# Properties predicted by machine learning (not calculations)

Calculations on Cs<sub>3</sub>In<sub>2</sub>Cu<sub>6</sub>P<sub>3</sub>S<sub>15</sub> (space group Ama2) with ML-r2SCAN yield an E(VB) − E(VB−1) of 0.004 eV.

With ML-r²SCAN+rVV10, we obtain for InSSe (space group P1) an E(VB) − E(VB−1) of 0.524 eV.

With ML-r2SCAN, we obtain for BaCdAsH (space group P3m1) an E(VB) − E(VB−1) of 0.005 eV.

With ML-r²SCAN+rVV10, we obtain for Ba4SnSb6S16 (space group P21) an E(VB) − E(VB−1) of 0.002 eV.

With ML-r²SCAN+rVV10, we obtain for C16H18FP (space group P212121) an E(VB) − E(VB−1) of 0.000 eV.

Calculations on CsGeAs (space group P6<sub>3</sub>mc) with ML-r²SCAN+rVV10 yield an E(VB) − E(VB−1) of 0.848 eV.

With ML-r²SCAN+rVV10, we obtain for C12H38B4Br2O6 (space group P2/m) an E(VB) − E(VB−1) of 0.002 eV.

Calculations on Tl<sub>2</sub>Cd<sub>3</sub>Br<sub>8</sub> (space group C2/m) with ML-r²SCAN+rVV10 yield an E(VB) − E(VB−1) of 0.082 eV.